Machine-learning estimates, not calculations

When interstitial Co next to interstitial vanadium (V, which isn't a vacancy) in monoclinic ZrO2 [P21/c] is calculated with ML-hybrid DFT (HSE06) (remark: shallow levels aren't counted), the donor level (+1/0) above Ev is 3.99 eV.

We ran ML-estimated hybrid DFT (HSE06) on a potassium-for-indium substitution complexed with vanadium at an interstitial site in c-indium oxide (remark: shallow levels aren't counted) and found that its double donor level (+2/+1) above Ev is 0.14 eV.

We ran ML-predicted hybrid DFT (HSE06) on arsenic at a substitutional site complexed with palladium at a substitutional site in c-silicon (remark: shallow levels aren't counted) and found that its acceptor level (0/−1) above Ev is 1.02 eV.

We ran ML-predicted hybrid DFT (HSE06) on an arsenic-for-oxygen substitution complexed with nickel at an interstitial site in hexagonal lanthanum oxide [P-3m1] (remark: shallow levels aren't counted) and found that its transition level (+7/+5) above Ev is 1.36 eV.

We ran ML-estimated hybrid DFT (HSE06) on interstitial Mn next to interstitial N in β-Si3N4 [P63/m] (remark: shallow levels aren't counted) and found that its triple acceptor level (−2/−3) above Ev is 5.28 eV.

When an aluminum-for-indium substitution complexed with a sodium-for-indium substitution in IGZO (InGaZnO4) [P2/m] (ordered alloy) is calculated with ML-estimated hybrid DFT (HSE06) (remark: shallow levels aren't counted), the acceptor level (0/−1) above Ev is 0.69 eV.

We ran estimated hybrid DFT (HSE06) on Hf on Ga's site next to interstitial Ga in wurtzite GaN [P63mc] (remark: shallow levels aren't counted) and found that its transition level (+4/+2) above Ev is 1.52 eV.

We ran surrogate hybrid DFT (HSE06) on a tantalum-for-boron substitution complexed with a boron-site vacancy in c-boron nitride (remark: shallow levels aren't counted) and found that its double donor level (+2/+1) above Ev is 0.17 eV.

We ran ML-estimated hybrid DFT (HSE06) on a fluorine-for-silicon substitution complexed with vanadium at an interstitial site in 4H-silicon carbide (remark: shallow levels aren't counted) and found that its acceptor level (0/−1) above Ev is 2.49 eV.

When a sodium-for-gallium substitution complexed with potassium at an interstitial site in monoclinic gallium oxide is calculated with estimated hybrid DFT (HSE06) (remark: shallow levels aren't counted), the acceptor level (0/−1) above Ev is 1.02 eV.

We ran ML-estimated hybrid DFT (HSE06) on a calcium-for-aluminum substitution complexed with sodium at an interstitial site in theta-alumina (remark: shallow levels aren't counted) and found that its double donor level (+2/+1) above Ev is 0.06 eV.

We ran ML-estimated hybrid DFT (HSE06) on a fluorine-for-sulfur substitution complexed with a fluorine-for-sulfur substitution in 2H-tungsten disulfide (remark: shallow levels aren't counted) and found that its acceptor level (0/−1) above Ev is 1.5 eV.

We ran surrogate hybrid DFT (HSE06) on a hafnium-for-indium substitution complexed with an indium self-interstitial in zinc-blende indium phosphide [F-43m] (remark: shallow levels aren't counted) and found that its donor level (+1/0) above Ev is 1.26 eV.

We ran ML-hybrid DFT (HSE06) on a rhenium-for-aluminum substitution complexed with a rhenium-for-aluminum substitution in wurtzite aluminum nitride [P63mc] (remark: shallow levels aren't counted) and found that its transition level (+4/+3) above Ev is 0.96 eV.

When a rhenium-for-magnesium substitution complexed with a titanium-for-magnesium substitution in rock-salt magnesium oxide is calculated with estimated hybrid DFT (HSE06) (remark: shallow levels aren't counted), the transition level (+5/+4) above Ev is 1.41 eV.

We ran estimated hybrid DFT (HSE06) on a nitrogen-for-oxygen substitution complexed with cobalt at an interstitial site in cubic yttrium oxide [Ia-3] (remark: shallow levels aren't counted) and found that its double donor level (+2/+1) above Ev is 2.07 eV.

We ran ML-hybrid DFT (HSE06) on gallium at a substitutional site complexed with iron at an interstitial site in germanium-I (remark: shallow levels aren't counted) and found that its donor level (+1/0) above Ev is 0.06 eV.

We ran estimated hybrid DFT (HSE06) on an arsenic-for-gallium substitution complexed with a silicon-for-antimony substitution in zinc-blende gallium antimonide [F-43m] (remark: shallow levels aren't counted) and found that its acceptor level (0/−1) above Ev is 0.6 eV.

We ran surrogate hybrid DFT (HSE06) on a nitrogen-for-oxygen substitution complexed with a silicon-for-zirconium substitution in HZO (HfZrO4) [Pc] (ordered alloy) (remark: shallow levels aren't counted) and found that its double donor level (+2/+1) above Ev is 2.23 eV.

We ran ML-predicted hybrid DFT (HSE06) on Ge on W's site next to Te on Se's site in 2H-WSe2 [P63/mmc] (remark: shallow levels aren't counted) and found that its acceptor level (0/−1) above Ev is 0.38 eV.

We ran ML-hybrid DFT (HSE06) on interstitial H next to interstitial vanadium (V, which isn't a vacancy) in monoclinic HfO2 [P21/c] (remark: shallow levels aren't counted) and found that its triple donor level (+3/+2) above Ev is 2.89 eV.

When a chlorine-for-oxygen substitution complexed with a copper-for-beryllium substitution in bromellite (beryllium oxide) is calculated with ML-hybrid DFT (HSE06) (remark: shallow levels aren't counted), the double donor level (+2/+1) above Ev is 0.54 eV.

When Hf on Ge's site next to interstitial K in alpha-quartz GeO2 [P3121] is calculated with surrogate hybrid DFT (HSE06) (remark: shallow levels aren't counted), the transition level (+1/−1) above Ev is 4.81 eV.

When a germanium-for-tin substitution complexed with potassium at an interstitial site in rutile tin dioxide is calculated with ML-estimated hybrid DFT (HSE06) (remark: shallow levels aren't counted), the double donor level (+2/+1) above Ev is 0.05 eV.

We ran ML-estimated hybrid DFT (HSE06) on an antimony-for-molybdenum substitution complexed with a strontium-for-molybdenum substitution in molybdenite (molybdenum disulfide) [P63/mmc] (remark: shallow levels aren't counted) and found that its triple acceptor level (−2/−3) above Ev is 1.19 eV.

When a niobium-for-silicon substitution complexed with hydrogen at an interstitial site in α-quartz silica is calculated with ML-predicted hybrid DFT (HSE06) (remark: shallow levels aren't counted), the acceptor level (0/−1) above Ev is 5.96 eV.

When a potassium-for-gallium substitution complexed with a sulfur-for-arsenic substitution in zinc-blende gallium arsenide [F-43m] is calculated with estimated hybrid DFT (HSE06) (remark: shallow levels aren't counted), the donor level (+1/0) above Ev is 0.16 eV.

We ran ML-hybrid DFT (HSE06) on a gallium-for-silicon substitution complexed with a tin-for-silicon substitution in zirconium silicate (ZrSiO4) [I41/amd] (remark: shallow levels aren't counted) and found that its donor level (+1/0) above Ev is 0.3 eV.

When Ti on Zn's site next to interstitial H in zinc-blende ZnS [F-43m] is calculated with surrogate hybrid DFT (HSE06) (remark: shallow levels aren't counted), the donor level (+1/0) above Ev is 2.05 eV.

We ran ML-estimated hybrid DFT (HSE06) on a gallium-for-oxygen substitution complexed with manganese at an interstitial site in wurtzite zinc oxide (remark: shallow levels aren't counted) and found that its triple donor level (+3/+2) above Ev is 0.94 eV.

We ran surrogate hybrid DFT (HSE06) on magnesium at a substitutional site complexed with nitrogen at an interstitial site in diamond (carbon) (remark: shallow levels aren't counted) and found that its double donor level (+2/+1) above Ev is 0.49 eV.

When a nickel-for-cerium substitution complexed with a zinc-for-cerium substitution in ceria (CeO2) [Fm-3m] is calculated with ML-hybrid DFT (HSE06) (remark: shallow levels aren't counted), the transition level (−3/−4) above Ev is 1.77 eV.